Surrogate-model predictions

- orthorhombic Ag3AsS4(010) on GaSe(0001) (P63/mmc): surrogate r2SCAN+rVV10 ideal work of separation 0.28 J/m^2
- hexagonal Ti(0001) on cubic CaSe(100): surrogate r2SCAN+rVV10 (remark: this method failed a lab check: work of separation) ideal work of separation 1.25 J/m^2
- hexagonal PtSn(10-10) on L12 TmIn3(110): surrogate r2SCAN+rVV10 ideal work of separation 1.92 J/m^2
- I4/mmm La2BiO2(101) on P-3m1 CaZn2As2(0001): surrogate r2SCAN+rVV10 (remark: this method failed a lab check: work of separation) ideal work of separation 0.95 J/m^2
- cubic Ir3Ge7(100) on hexagonal NbN(10-10): surrogate r2SCAN+rVV10 ideal work of separation 2.07 J/m^2
- B2 NdCd(110) on cubic CsAu(110): surrogate r2SCAN+rVV10 (remark: this method failed a lab check: work of separation) ideal work of separation 0.95 J/m^2
- β-DyH2(110) on tetragonal Hf5Te4(110): surrogate r2SCAN+rVV10 ideal work of separation 1.24 J/m^2
- Fm-3m AcH2(111) on C2/m Ni3Sn4(001): surrogate r2SCAN+rVV10 ideal work of separation 1.65 J/m^2
- hexagonal Ru(0001) on cubic BaS(100): surrogate r2SCAN+rVV10 (remark: this method failed a lab check: work of separation) ideal work of separation 1.18 J/m^2
- TaN(10-10) (P-62m) on hexagonal NbSe2(0001): surrogate r2SCAN+rVV10 ideal work of separation 2.25 J/m^2
- orthorhombic Ca2Ge(011) on orthorhombic YF3(101): surrogate r2SCAN+rVV10 ideal work of separation 0.92 J/m^2
- hexagonal Co(0001) on monoclinic As2Se3(010): surrogate r2SCAN+rVV10 (remark: this method failed a lab check: work of separation) ideal work of separation 1.84 J/m^2